formula & symmetry & theory & shear modulus G [GPa] \\
\hline
Nb$_{19}$Zn$_4$Sn$_3$ & P1, No. 1 & ML-DFT-LDA & 49 \\